Machine-learning estimates, not calculations

compound; space group; case; functional; remark; (−1/−2) thermodynamic transition level below the conduction band edge [eV]
monoclinic ZrO2; P21/c; Ga on O's site next to Sr on Zr's site; ML-HSE06; shallow levels aren't counted; 1.79